Estimated by a model fitted to DFT

I41/amd CaCrO4(101) on R3m GeTe(11-20) by ML-estimated r2SCAN+rVV10 → interface separation energy 0.35 J/m2
rhombohedral B6As(10-11) on top of rhombohedral Ba2BiSbO6(11-20) by ML-estimated r2SCAN+rVV10 → interface separation energy 2.59 J/m2
tetragonal Hf2Si(101) on top of cubic SrS(100) by ML-estimated r2SCAN+rVV10 (remark: this method failed a lab check: work of separation) → interface separation energy 1.26 J/m2
hexagonal HfB2(10-11) on top of hcp Os(0001) by ML-estimated r2SCAN+rVV10 → interface separation energy 4.65 J/m2